# ML estimates (not calculations)

Within ML-r²SCAN with HSE06 band edges, lanthanum replacing strontium (La_Sr) in tristrontium tungstate in R-3, #148 (at the defect's most favorable μ limit) (remark: further charges may be stable) is found to have a defect formation energy at mid-gap of -0.97 eV.

BaSi on ZnO(10-10) was studied in ML-r²SCAN with HSE06 band edges (remark: this method failed a lab check), where its electron barrier height equals -0.34 eV.